Approximate values: calculated results with some random noise added.

As for the Se-vacancy pair (Se_S–v_Mo) in 2H-MoS2 (P63/mmc, no. 194) (remark: Se_S–v_Mo(-3) may not be converged), the charge-state transition level (3-/2-) under the CBM with approximate HSE comes out at 0.4 eV.
Q: What is the approximate HSE charge-state transition level (0/+) under the CBM for Y-site Zr in cubic Y2O3 (Ia-3, no. 206)? A: about 0.4 eV.
For the charge-state transition level (4-/2-) under the CBM of W on Hf's site next to Y on Hf's site in HfZrO4 (Pc, an ordered alloy) (remark: some electrons of W_Hf–Y_Hf(-4) may be the host's own), approximate HSE yields 0.47 eV.
What does approximate HSE give for the charge-state transition level (0/+) under the CBM of Ca on Al's site next to Ga on Al's site in α-Al2O3 (R-3c)? about 7.7 eV.
Method: approximate HSE; property: charge-state transition level (4-/2-) under the CBM; structure: the vacancy-H pair (v_La–H_i) in rhombohedral perovskite LaAlO3 (remark: v_La–H_i(-4) is lower with its parts further apart; at or just beyond a band edge in HSE06); value: about -0.70 eV.
Approximate HSE charge-state transition level (2-/-) under the CBM for the La-La pair (La_Ca–La_Ca) in CaF2 (Fm-3m, no. 225) (remark: the host may rearrange around La_Ca–La_Ca(-1); the host may rearrange around La_Ca–La_Ca(-2)): about -0.06 eV.
Our approximate HSE estimate of the charge-state transition level (3-/2-) under the CBM for Ti on Hf's site next to interstitial F in monoclinic HfO2 (P21/c) (remark: Ti_Hf–F_i can rearrange into a lower defect) is 0.10 eV.
The approximate HSE charge-state transition level (0/+) under the CBM for the Mg-Mn pair (Mg_Ga–Mn_Ga) in wurtzite GaN is about 2.33 eV.
The approximate HSE result for the charge-state transition level (-/0) under the CBM of the La-Zn pair (La_Al–Zn_Al) in alpha-Al2O3 is 6.68 eV.
For the Ba-Nb pair (Ba_Hf–Nb_Hf) in monoclinic HfO2, the charge-state transition level (2-/-) under the CBM at the approximate HSE level of theory is about 1.11 eV.
The charge-state transition level (3+/4+) under the CBM obtained with approximate HSE for the Hf-Mo pair (Hf_In–Mo_In) in bixbyite In2O3 (Ia-3, no. 206) (remark: Hf_In–Mo_In(+4) may not be converged) is 1.15 eV.
Using approximate HSE, we find that the charge-state transition level (4-/3-) under the CBM for Mg on Hf's site next to Si on Hf's site in HfO2 (Pca21) (remark: some electrons of Mg_Hf–Si_Hf(-4) may be the host's own; Mg_Hf–Si_Hf(-4) may not be converged) is about 0.87 eV.
At the approximate HSE level, the charge-state transition level (2-/0) under the CBM for Mg on Al's site next to Si on Al's site in theta-Al2O3 (C2/m) is -0.06 eV.
The approximate PBE0 result for the charge-state transition level (5-/3-) under the CBM of a vacancy of Zr next to interstitial H in monoclinic ZrO2 (P21/c) (remark: the host may rearrange around v_Zr–H_i(-5); v_Zr–H_i(-5) may not be converged; at or just beyond a band edge in HSE06) is about 0.5 eV.
In this work, the charge-state transition level (3-/2-) under the CBM for N on O's site next to a vacancy of O in monoclinic HfO2 (P21/c) (remark: at or just beyond a band edge in HSE06) at the approximate PBE0 level is 0.3 eV.
Note on the Si-O pair (Si_In–O_i) in bixbyite In2O3 (Ia-3, no. 206): charge-state transition level (+/2+) under the CBM with approximate HSE is about 1.91 eV.
What does approximate HSE give for the charge-state transition level (0/+) under the CBM of the Ge-O pair (Ge_Si–O_i) in alpha-quartz SiO2? 6.4 eV.
